Approximate values from a learned model for known or invented materials:

[ML-DFT (r2SCAN)] Ba4Ca2Mg10Zn5Ag15 (#47): plasma frequency = 4.18 eV
[ML-DFT (r2SCAN)] NbB2/AlP(110) interface: energy per unit interface area = 1.32 J m-2
[ML-DFT (r2SCAN)] Ca6Al5In3Si2Au3 (#5), (22-3)-oriented surface: electron work function = 3.64 eV
[ML-hybrid DFT (HSE06)] BaZn2Se3 (#157): predicted E_g = 2.15 eV